Surrogate-model predictions

{"compound": "hexagonal La2O3", "space_group": "P-3m1", "system": "P hopping between interstitial positions, q=+3", "method": "surrogate r2SCAN meta-GGA", "migration barrier [eV]": 1.43}
{"compound": "4H-SiC", "space_group": "P6_3mc", "system": "migration of the Zn_{C}–V_{C} pair, q=0", "method": "ML-predicted r2SCAN meta-GGA", "migration barrier [eV]": 4.97}
{"compound": "zinc-blende ZnTe", "space_group": "F-43m", "system": "As hopping between interstitial positions, q=+3", "method": "estimated r2SCAN meta-GGA", "migration barrier [eV]": 0.98}
{"compound": "rutile TiO2", "space_group": "P4_2/mnm", "system": "Fe hopping between interstitial positions, q=+3", "method": "ML-estimated HSE06 hybrid DFT", "migration barrier [eV]": 1.18}